Neural-network predictions for materials that may not exist (not calculations)

Formula; Space group; Method; Result
monoclinic Li2SnSiS4; No. 5; ML-r²SCAN; valence-band hole effective mass 0.70 m0
monoclinic Ca2GeSb2; No. 14; ML-r2SCAN+rVV10; valence-band hole effective mass 0.50 m0
trigonal Cr10Ni3O18; No. 147; ML-r2SCAN+U; valence-band hole effective mass 14.3 m0
monoclinic BGe3O9; No. 9; ML-r2SCAN+U; valence-band hole effective mass 13.4 m0
Li2Hg3PuS6; P-4; ML-r²SCAN; valence-band hole effective mass 1.65 m0
Rb2Na2TeSe; Pnma; ML-r2SCAN+rVV10, without spin-orbit coupling, averaged at 300 K, over all directions; avg. mh* 1.77 m0
NaAl3Ga2Sn6Br18; P-1; ML-r2SCAN+rVV10; valence-band hole effective mass 2.92 m0
orthorhombic Au4TaTh3Rb4S12; No. 63; ML-r2SCAN+rVV10; valence-band hole effective mass 1.15 m0
C9H12Nb4Mn; P-1; ML-r2SCAN+rVV10; valence-band hole effective mass 8.8 m0
orthorhombic K16Si8Sn4Bi3Pb; No. 50; ML-r²SCAN; valence-band hole effective mass 1.96 m0
monoclinic TbI3O9; No. 14; ML-r²SCAN; valence-band hole effective mass 5.9 m0
rhombohedral Zn4LiGe2P5; No. 166; ML-HSE06 with spin-orbit coupling where it matters, averaged at 300 K, over all directions; avg. mh* at the HSE06 level 0.44 m0
Ba3MgAs2O9; C2; ML-r2SCAN+U; valence-band hole effective mass 4.4 m0
trigonal Rb2Mo3O12Te; No. 159; ML-r²SCAN; valence-band hole effective mass 9.3 m0
monoclinic C4H9ClO2; No. 15; ML-r2SCAN+rVV10; valence-band hole effective mass 7.8 m0
AgKWO4; P-1; ML-r²SCAN; valence-band hole effective mass 4.2 m0
monoclinic W2K2S7; No. 14; ML-r²SCAN; valence-band hole effective mass 1.81 m0
tetragonal GaCu2BS4; No. 87; ML-r2SCAN+rVV10; valence-band hole effective mass 1.22 m0
monoclinic fluorosulfonyl azide; No. 9; ML-r²SCAN; valence-band hole effective mass 11.7 m0
monoclinic Al3La2Ac4N9; No. 14; ML-r²SCAN; valence-band hole effective mass 1.67 m0
triclinic Ti2GaBa3Si3O14F; No. 2; ML-r²SCAN; valence-band hole effective mass 6.5 m0
Ca2OsN4; P21/m; ML-r²SCAN; valence-band hole effective mass 2.80 m0
Ca2NBr; R-3m; ML-r2SCAN+rVV10; valence-band hole effective mass 6.9 m0
triclinic InCdMg5NaO8; No. 1; ML-r²SCAN; valence-band hole effective mass 2.08 m0
monoclinic Al(H2VO4)2·2H2O; No. 14; ML-r2SCAN+U+rVV10; valence-band hole effective mass 14.2 m0
C13H13ClN2OS; P-1; ML-r2SCAN+rVV10; valence-band hole effective mass 9.3 m0
scheelite-type NGW; No. 82; ML-r²SCAN; valence-band hole effective mass 3.8 m0
orthorhombic La2OS2; No. 62; ML-r²SCAN; valence-band hole effective mass 1.59 m0
monoclinic MnZnKCl5; No. 15; ML-r2SCAN+U; valence-band hole effective mass 4.8 m0
Ga3GeCN3; Pnma; ML-r²SCAN; valence-band hole effective mass 1.02 m0
monoclinic KBF4Xe2; No. 9; ML-r2SCAN+rVV10; valence-band hole effective mass 4.4 m0
trigonal BiCaNaBr6; No. 163; ML-r2SCAN+rVV10; valence-band hole effective mass 4.0 m0